# Predictions of a model fitted to DFT for known or invented materials

monoclinic Ti$_{6}$H$_{6}$CdN$_{8}$O$_{4}$ [C2/c] / ML-r2SCAN+rVV10 / gap slope with pressure -9 meV/GPa
Ra2Ga3Bi3 [Pmmm] / ML-r2SCAN+rVV10 / interband ε2 (0.5 eV) 65
tetragonal Ca$_{2}$NiCoO$_{6}$ [I4/m] / ML-r2SCAN+U / least unscreened plasma energy over polarisations 2.28 eV
tetragonal B$_{5}$CN$_{4}$ [I$\bar{4}$m2] / ML-r²SCAN / resistivity times mean free path along worst axis 91 ×10⁻¹⁶ Ω m²